Calculated results with some random noise added

Within approximate HSE06, S on N's site next to a vacancy of N in wurtzite GaN (P63mc) is found to have a complex binding energy (> 0 is attractive) for S_N^1+ + V_N^1+ -> (S_N–V_N)^2+ of -0.18 eV.

Zr_Hf-V_Hf in monoclinic HfO2 was studied in approximate HSE06 (remark: the host may rearrange around Zr_Hf–v_Hf(0); the host may rearrange around v_Hf(0)), where its complex binding energy (> 0 is attractive) for neutral pair from neutral constituents equals -0.26 eV.

Within approximate HSE06, Al_Si-Cl_C in 4H-CSi (P63mc) is found to have a complex binding energy (> 0 is attractive) for Fermi energy at the valence band edge of 2.04 eV.

Al_Si-N_Si in diamond cubic Si was studied in approximate HSE06, where its complex binding energy (> 0 is attractive) for neutral pair from neutral constituents equals 2.31 eV.